# Properties predicted by machine learning for materials that may not exist (not simulated directly)

Q: What does ML-r²SCAN+D4 give for the (201̄) face of triclinic I₄Sc in P1̄?
A: The E_vac − E_VBM is 6.4 eV.

Q: What does ML-r2SCAN give for monoclinic BaGa₂O₄ in C2?
A: The electron effective mass m* is 0.4 m_e.